Surrogate-model predictions

We ran ML-estimated r²SCAN+rVV10 on Fm-3m Li2S(111) on P63/mmc WSe2(0001) and found that its work of interfacial separation is 0.3 J m⁻².